These calculated values have been blurred a little, so none is exact

Calculations on the nearest-neighbour configuration of Y on the Hf sublattice and the Y-on-Hf substitution in monoclinic HfO2 with approximate HSE06 yield a complex binding energy for total charge -1 of -0.08 eV.